Estimates for ideal, clean interfaces

ML-predicted r²SCAN+rVV10 predicts that cubic GaAs(110) on a γ-AgI(110) substrate has a work of separation of 0.39 J/m².

ML-predicted r²SCAN+rVV10 predicts that face-centered cubic Ag(111) on a chalcopyrite AgInTe2(110) substrate (remark: this method failed a lab check: work of separation) has a work of separation of 0.99 J/m².

ML-predicted r²SCAN+rVV10 gives monoclinic Nb2O5(100) on a rhombohedral CaMgC2O6(10-11) substrate a work of separation of 0.89 J/m².

ML-predicted r²SCAN+rVV10 gives Pnma Ni3B(010) on P41212 SiO2(101) (remark: this method failed a lab check: work of separation) a work of separation of 2.29 J/m².

ML-predicted r²SCAN+rVV10 gives F-43m CuBr(110) on R-3m AgScO2(0001) a work of separation of 0.77 J/m².

ML-predicted r²SCAN+rVV10 gives the SnO2(100)–Sr(001) interface (remark: this method failed a lab check: a work of adhesion's change between two substrates) a work of separation of 2.29 J/m².

ML-predicted r²SCAN+rVV10 predicts that tetragonal MnPd(001) on a cubic Si(100) substrate (remark: this method failed a lab check: work of separation) has a work of separation of 4.09 J/m².

ML-predicted r²SCAN+rVV10 gives Fd-3m YIr2(111) on Pbcm PbO(100) (remark: this method failed a lab check: work of separation) a work of separation of 1.2 J/m².

ML-predicted r²SCAN+rVV10 gives tetragonal CuMnAs(001) on a cubic C(100) substrate (remark: this method failed a lab check: work of separation) a work of separation of 4.55 J/m².

ML-predicted r²SCAN+rVV10 gives tetragonal Ba2ZrO4(001) on a tetragonal NaMgAs(101) substrate a work of separation of 1.38 J/m².

ML-predicted r²SCAN+rVV10 predicts that P42/nmc ZrO2(100) on F-43m BeS(100) has a work of separation of 1.51 J/m².

ML-predicted r²SCAN+rVV10 predicts that Cmcm CaAg(001) on P6/mmm LaCu2(10-10) has a work of separation of 2.14 J/m².

ML-predicted r²SCAN+rVV10 gives the Sr2TiO4(001)–Bi(0001) interface (remark: this method failed a lab check: a work of adhesion's change between two substrates) a work of separation of 0.36 J/m².

ML-predicted r²SCAN+rVV10 gives the YB-terminated YB2(11−21)–Y(0001) interface (remark: this method has passed no lab check, and failed one on pairs that react) a work of separation of 2.79 J/m².

ML-predicted r²SCAN+rVV10 predicts that L12 NbIr3(111) on a cubic TaIr3(110) substrate has a work of separation of 5.08 J/m².

ML-predicted r²SCAN+rVV10 gives hexagonal Nb2GaC(0001) on a matlockite-type PbBrF(001) substrate (remark: this method failed a lab check: work of separation) a work of separation of 1.17 J/m².

ML-predicted r²SCAN+rVV10 predicts that hexagonal Nb2AlC(10-10) on a tetragonal FePt(001) substrate has a work of separation of 2.95 J/m².

ML-predicted r²SCAN+rVV10 gives tetragonal BiOF(001) on a cubic CuCl(110) substrate a work of separation of 0.28 J/m².

ML-predicted r²SCAN+rVV10 gives L12 CuAu3(110) on an orthorhombic Y4C5(100) substrate a work of separation of 2.25 J/m².

ML-predicted r²SCAN+rVV10 gives tetragonal NbAs(101) on a monoclinic V2O5(001) substrate (remark: this method failed a lab check: work of separation) a work of separation of 2.54 J/m².

ML-predicted r²SCAN+rVV10 gives the corundum-structured In2O3(11−20)–Zr(0001) interface (remark: this method failed a lab check: a work of adhesion's change between two substrates) a work of separation of 5.1 J/m².

ML-predicted r²SCAN+rVV10 predicts that cubic CoGa(110) on a half-Heusler VFeSb(100) substrate (remark: this method failed a lab check: work of separation) has a work of separation of 2.35 J/m².

ML-predicted r²SCAN+rVV10 predicts that h-YInO3(10-10) on a cubic CaTe(100) substrate has a work of separation of 1.46 J/m².

ML-predicted r²SCAN+rVV10 gives TaN(10-10) (P-6m2) on a hexagonal TaB2(0001) substrate a work of separation of 3.76 J/m².